Estimates, from a fitted model

ML-estimated electrical resistivity [μΩ·cm]
Bi₀.₂As₀.₈: 118
La₂Bi: 241
hexagonal Tm₀.₇₅Y₀.₂₅ (space group #194): 87
Tb₃GdB₇: 63
Ti₅Ga₂.₂₂Si₀.₇₈: 135
V₂In: 42.2
Zr₄Pd₁.₉₄Pt₀.₀₆O: 347
HfZrTaPtC₄: 108